Machine-learning estimates, not calculations

crystal & symmetry & case & theory & remark & result \\
\hline
SiC & F-43m & As_C + V_C complex with charge +3, 3C & ML-predicted r2SCAN & - & migration barrier 6.31 eV \\
bixbyite In2O3 & - & first-neighbour pair formed by Zn occupying one In site and the Ba-on-In substitution & surrogate HSE06 & - & binding energy associated with Ba_In(0) + Zn_In(0) → Ba_In–Zn_In(0) 1.15 eV \\
diamond cubic Si & - & complex of aluminum in place of one silicon atom and magnesium replacing a silicon atom & ML-estimated HSE06 & - & binding energy (positive if they attract) (between neutral defects) 1.33 eV \\
theta-Al2O3 & - & C at an O site next to Mg in place of one Al atom & ML-HSE06 & shallow levels aren't counted & thermodynamic charge transition level (+4/+3) from the valence band 0.65 eV \\
InGaZnO4 & P2/m & Re_In substitution beside In substituting for Ga, an ordered alloy & ML-predicted HSE06 & - & pair binding energy at total charge +1 0.07 eV \\
tetragonal SrTiO3 & - & C_Ti-Zn_Ti pair & ML-predicted HSE06 & shallow levels aren't counted & 0/-2 level below the conduction band minimum 2.52 eV \\
wurtzite GaN & P63mc & complex of carbon at a gallium site and yttrium at a gallium site & surrogate HSE06 & shallow levels aren't counted & thermodynamic charge transition level (+1/0) from the valence band 3.04 eV \\
monoclinic HfO2 & P21/c & complex of La on the Hf site and interstitial Fe & ML-predicted HSE06 & - & neutral binding energy 3.42 eV \\